Machine-learning estimates, not calculations

With estimated HSE, we obtain for the Fe-Si pair (Fe_i–Si_i) in diamond cubic silicon [Fd-3m] a binding energy (positive if they attract) (Fe_i(0) + Si_i(-1) → Fe_i–Si_i(-1)) of 1.55 eV. With ML-r²SCAN, we obtain for Bi diffusing interstitially in garnet YAG (singly negative) a migration barrier of 0.94 eV. With ML-predicted HSE, we obtain for the Ge-C pair (Ge_O–C_i) in alpha-quartz germania a binding energy (positive if they attract) (Ge_O(0) + C_i(+1) → Ge_O–C_i(+1)) of 3.33 eV. Calculations on Fe diffusing interstitially in wurtzite aluminum nitride (singly positive) with estimated r²SCAN yield a migration barrier of 1.26 eV. Calculations on the Fe-Mn pair (Fe_Mo–Mn_Mo) in 2H-molybdenum disulphide with ML-estimated HSE (remark: shallow levels aren't counted) yield a transition level above valence band (0/-1) of 0.91 eV. With ML-HSE, we obtain for the Lu-Se pair (Lu_Hf–Se_O) in polar orthorhombic hafnia [Pca21] a binding energy (positive if they attract) (Lu_Hf(-1) + Se_O(+6) → Lu_Hf–Se_O(+5)) of 1.42 eV. Calculations on H migration by the vacancy mechanism in NiSi2 [Fm-3m] (fluorite-type, on Si's site, paired with a vacancy of Si) with ML-estimated r²SCAN yield a migration barrier of 1.33 eV. Calculations on a complex of Li at the Cu position and the vanadium interstitial in copper(I) oxide [Pn-3m] with ML-predicted HSE yield a binding energy (positive if they attract) (Li_Cu(0) + vanadium_i(+2) → Li_Cu–vanadium_i(+2)) of 0.37 eV. With ML-estimated HSE, we obtain for the F-Si pair (F_As–Si_As) in ZB gallium arsenide a binding energy (positive if they attract) (F_As(0) + Si_As(-1) → F_As–Si_As(-1)) of 0.24 eV. With surrogate HSE, we obtain for the Y-Cl pair (Y_Zr–Cl_i) in zirconium silicate [I41/amd] a binding energy (positive if they attract) (Y_Zr(-1) + Cl_i(-1) → Y_Zr–Cl_i(-2)) of 0.08 eV. With surrogate HSE, we obtain for S on Si's site next to vanadium (V, which isn't a vacancy) on Si's site in 4H-SiC [P63mc] a binding energy (positive if they attract) (S_Si(+2) + vanadium_Si(+1) → S_Si–vanadium_Si(+3)) of -0.75 eV. Calculations on the Ta-Y pair (Ta_Al–Y_Al) in α-aluminum oxide with ML-HSE yield a binding energy (positive if they attract) (Fermi level at the valence band's top) of -0.19 eV. Calculations on the Re-Zr pair (Re_Be–Zr_Be) in α-beryllium oxide with estimated HSE yield a binding energy (positive if they attract) (between neutral defects) of 1.92 eV. Calculations on Cr diffusing interstitially in wurtzite gallium nitride (net charge +4) with surrogate HSE yield a migration barrier of 1.89 eV. Calculations on Sc on Hf's site next to W on Hf's site in HfZrO4 [Pc] (an ordered alloy) with ML-HSE (remark: shallow levels aren't counted) yield a transition level above valence band (-1/-2) of 4.85 eV. With ML-HSE, we obtain for Sb on In's site next to a vacancy of P in zinc-blende InP [F-43m] a binding energy (positive if they attract) (Sb_In(+1) + v_P(-1) + e⁻ → Sb_In–v_P(-1)) of 1.25 eV. With ML-estimated r²SCAN, we obtain for C migration by the interstitial mechanism in Ga2O3 [C2/m] (β-phase, charge +2) a migration barrier of 1.14 eV. Calculations on the S-vacancy pair (S_O–V_O) in disilicon dinitride oxide [Cmc21] with ML-predicted HSE (remark: shallow levels aren't counted) yield a transition level above valence band (-1/-2) of 5.85 eV. Calculations on Mg on La's site next to interstitial O in hexagonal La2O3 [P-3m1] with ML-predicted HSE yield a binding energy (positive if they attract) (Fermi level at the conduction band's bottom) of 0.27 eV. With ML-HSE, we obtain for the C-Se pair (C_O–Se_O) in alpha-quartz silica a binding energy (positive if they attract) (Fermi level at mid-gap) of 1.01 eV. Calculations on the Fe-Ge pair (Fe_Si–Ge_Si) in β-silicon nitride with ML-HSE (remark: shallow levels aren't counted) yield a transition level above valence band (-2/-4) of 5.45 eV. Calculations on F on O's site next to S on O's site in InGaZnO4 [P2/m] (an ordered alloy) with ML-predicted HSE yield a binding energy (positive if they attract) (Fermi level at the valence band's top) of -1.14 eV. Calculations on the Mg-O pair (Mg_Ge–O_i) in zinc-blende SiGe (alloy with ordered site occupancy) with ML-estimated HSE (remark: shallow levels aren't counted) yield a transition level above valence band (0/-2) of 0.72 eV. With ML-predicted HSE, we obtain for Cd on Sn's site next to a vacancy of O in rutile SnO2 [P42/mnm] a binding energy (positive if they attract) (Cd_Sn(-1) + v_O(+2) → Cd_Sn–v_O(+1)) of 1.85 eV. Calculations on the Li-Si pair (Li_W–Si_S) in tungstenite (tungsten disulfide) [P63/mmc] with estimated HSE (remark: shallow levels aren't counted) yield a transition level above valence band (-1/-2) of 1.28 eV. With surrogate r²SCAN, we obtain for As migration by the vacancy mechanism in YOF [R-3m] (rhombohedral, on Y's site, paired with a vacancy of Y, charge -1) a migration barrier of 3.23 eV. Calculations on Te on O's site next to interstitial Co in monoclinic ZrO2 [P21/c] with ML-estimated HSE (remark: shallow levels aren't counted) yield a transition level below conduction band (+1/0) of 1.23 eV. With estimated r²SCAN, we obtain for Cr migration by the interstitial mechanism in LaAlO3 [R-3c] (rhombohedral, charge 0) a migration barrier of 1.63 eV. Calculations on the In-La pair (In_Ti–La_Sr) in antiferrodistortive STO with ML-predicted HSE yield a binding energy (positive if they attract) (between neutral defects) of 2.97 eV. With ML-HSE, we obtain for Ge on Zn's site next to a vacancy of Zn in wurtzite ZnO [P63mc] a binding energy (positive if they attract) (between neutral defects) of 5.2 eV. Calculations on the N-Nb pair (N_O–Nb_In) in c-indium(III) oxide with estimated HSE yield a binding energy (positive if they attract) (N_O(+3) + Nb_In(+2) → N_O–Nb_In(+5)) of -1.61 eV. Calculations on a vacancy of F next to interstitial O in CaF2 [Fm-3m] with ML-HSE yield a binding energy (positive if they attract) (v_F(+1) + O_i(0) → v_F–O_i(+1)) of 0.6 eV.